Estimated by a model fitted to DFT

estimated r²SCAN+rVV10 run on Fd-3m YNi2(110) on Pna21 CdP2(100) (remark: this method failed a lab check: work of separation) finished: work of separation = 2.08 J/m²
estimated r²SCAN+rVV10 run on HfSi₂(010) [Cmcm] grown on BaSe₃(100) [P4̄2₁m] (remark: this method failed a lab check: work of separation) finished: work of separation = 2.55 J/m²
estimated r²SCAN+rVV10 run on Fm-3m DyH2(111) on P63/mmc MnTe(0001) (remark: this method failed a lab check: work of separation) finished: work of separation = 0.91 J/m²
estimated r²SCAN+rVV10 run on Tm(0001) [P6₃/mmc] grown on TiAlN₂(110) [P4/mmm] [rock salt (100)] finished: work of separation = 2.53 J/m²
estimated r²SCAN+rVV10 run on Fm-3m ZrN(100) on R-3m HgIn(11-20) finished: work of separation = 1.31 J/m²
estimated r²SCAN+rVV10 run on AlGaAs₂(100) [P4̄m2] [zincblende (110)] grown on InSb(110) [F4̄3m] finished: work of separation = 0.69 J/m²
estimated r²SCAN+rVV10 run on LiPb(112̄0) [R3̄m] grown on Mo₅Si₃(101) [I4/mcm] finished: work of separation = 1.8 J/m²
estimated r²SCAN+rVV10 run on Rh(001) deposited on orthorhombic perovskite-type NaTaO₃(010) (remark: this method failed a lab check: a work of adhesion's change between two substrates) finished: work of separation = 0.89 J/m²
estimated r²SCAN+rVV10 run on LiPb(101̄1) [R3̄m] grown on ZnAs(001) [Pbca] (remark: this method failed a lab check: work of separation) finished: work of separation = 0.98 J/m²
estimated r²SCAN+rVV10 run on Ge₂ON₂(110) [Cmc2₁] grown on ScAl₃N₄(010) [Cm] [wurtzite (11-20)] finished: work of separation = 3.27 J/m²
estimated r²SCAN+rVV10 run on Fm-3m Pd(100) on Cmcm TaB(010) finished: work of separation = 5.36 J/m²
estimated r²SCAN+rVV10 run on PdHg(110) [P4/mmm] grown on LaRh(010) [Cmcm] finished: work of separation = 2.05 J/m²
estimated r²SCAN+rVV10 run on FePt(001) [P4/mmm] grown on Sc₃InN(100) [Pm3̄m] finished: work of separation = 3.5 J/m²
estimated r²SCAN+rVV10 run on PdTe(101̄0) [P6₃/mmc] grown on SrSnO₃(001) [Pnma] (remark: this method failed a lab check: work of separation) finished: work of separation = 0.57 J/m²
estimated r²SCAN+rVV10 run on V(110) deposited on orthorhombic perovskite-type LaInO₃(010) (remark: this method failed a lab check: a work of adhesion's change between two substrates) finished: work of separation = 3.91 J/m²
estimated r²SCAN+rVV10 run on ScB₁₂(100) [Fm3̄m] grown on NdCd(100) [Pm3̄m] finished: work of separation = 4.17 J/m²
estimated r²SCAN+rVV10 run on Y(0001) deposited on Ti-terminated 312 MAX-type Ti₃SiC₂(0001) (remark: this method has passed no lab check, and failed one on pairs that react) finished: work of separation = 3.04 J/m²
estimated r²SCAN+rVV10 run on C2/m CuAl(10-1) on P4/mmm NbIr(110) finished: work of separation = 4.22 J/m²
estimated r²SCAN+rVV10 run on Ti₃AlC(100) [Pm3̄m] grown on Li₂CeP₂(0001) [P3̄m1] (remark: this method failed a lab check: work of separation) finished: work of separation = 1.44 J/m²
estimated r²SCAN+rVV10 run on Nb₃Si₂(100) [P4/mbm] grown on VB₂(101̄2) [P6/mmm] finished: work of separation = 4.16 J/m²
estimated r²SCAN+rVV10 run on CuZn(110) deposited on rock salt-type TaC(001) (remark: this method has passed no lab check, and failed one on pairs that react) finished: work of separation = 2.03 J/m²
estimated r²SCAN+rVV10 run on Fe(110) deposited on rutile-type MgF₂(101) (remark: this method failed a lab check: a work of adhesion's change between two substrates) finished: work of separation = 0.99 J/m²
estimated r²SCAN+rVV10 run on V(110) [Im3̄m] grown on SrZn₂As₂(0001) [P3̄m1] (remark: this method failed a lab check: work of separation) finished: work of separation = 2.52 J/m²
estimated r²SCAN+rVV10 run on Fd-3m Fe3O4(100) on Pm-3m CsCl(100) (remark: this method failed a lab check: work of separation) finished: work of separation = 0.67 J/m²
estimated r²SCAN+rVV10 run on MoB₂(101̄4) [R3̄m] grown on Ta₂AlC(0001) [P6₃/mmc] finished: work of separation = 5.17 J/m²
estimated r²SCAN+rVV10 run on LaPt₂(110) [Fd3̄m] grown on Ni₃S₂(011̄2) [R32] finished: work of separation = 3.17 J/m²
estimated r²SCAN+rVV10 run on Zr₂Se(110) [Pnnm] grown on C(110) [Fd3̄m] (remark: this method failed a lab check: work of separation) finished: work of separation = 3.99 J/m²
estimated r²SCAN+rVV10 run on R32 Ni3Se2(01-12) on Pm-3m K3AuO(110) (remark: this method failed a lab check: work of separation) finished: work of separation = 0.84 J/m²
estimated r²SCAN+rVV10 run on MgTe(101̄0) [P6₃mc] grown on GaBO₃(101̄4) [R3̄c] finished: work of separation = 0.89 J/m²
estimated r²SCAN+rVV10 run on Fm-3m Co(100) on I-4 Zr3Te(100) finished: work of separation = 3.35 J/m²
estimated r²SCAN+rVV10 run on Fm-3m Cu(110) on F-43m HfPdSn(100) (remark: this method failed a lab check: work of separation) finished: work of separation = 2.82 J/m²
estimated r²SCAN+rVV10 run on F-43m BAs(110) on Fm-3m Cs2PtCl6(110) finished: work of separation = 0.34 J/m²